Surrogate-model predictions

{"formula": "cubic SiGe", "sg": "F-43m", "case": "interstitial vanadium diffusion, ordered zinc-blende, singly positive", "xc": "ML-predicted r2SCAN meta-GGA", "migration barrier [eV]": 1.01}
{"formula": "Sc2O3", "case": "W atom at an interstitial site in charge state +2, bixbyite", "xc": "ML-predicted r2SCAN", "migration enthalpy [eV]": 1.96}